A fitted model's guesses (not first-principles results):

| formula | symmetry | system | theory | remark | result |
|---|---|---|---|---|---|
| GaP–Ga0.9375In0.0625P heterointerface on GaAs(001) | - | - | ML-HSE06 + spin-orbit coupling | this method failed a lab check | hole barrier from GaP into In0.0625Ga0.9375P 0.02 eV |
| β-Al1.25In0.25Ga0.5O3–β-Al0.75In0.5Ga0.75O3 heterointerface on β-Ga2O3(001) | - | - | an ML model of a dielectric-dependent hybrid + spin-orbit coupling | this method failed a lab check | hole barrier from β-Al1.25In0.25Ga0.5O3 into β-Al0.75In0.5Ga0.75O3 -0.34 eV |
| tetragonal TiAlN2(001) [rock salt (100)] on a trigonal SiO2(01-11) substrate | - | - | ML-r2SCAN+rVV10 with HSE06 band edges | this method failed a lab check | electron injection barrier 2.28 eV |
| ScAlCO | P63mc | (10-11) facet | ML-r²SCAN | - | VBM depth below vacuum 3.88 eV |
| Pm-3m HoHg(110) on I4/m Ga2Te5(121) | - | - | ML-r2SCAN+rVV10 | this method failed a lab check | work of separation (WoS) 1.79 J/m2 |
| Hf0.5Sr0.29Al0.21O1.605 glass | - | - | ML-r²SCAN | a learned potential made the glass | static relative permittivity εr 14.4 |
| cubic CdSe(110)/rhombohedral Sr3V2O8(0001) stack | - | - | ML-r2SCAN+rVV10 with HSE06 band edges | - | hole barrier from CdSe into Sr3V2O8 1.55 eV |
| Ta2NbO8 | C2 | - | ML-r²SCAN | - | hole effective mass 3.4 m_0 |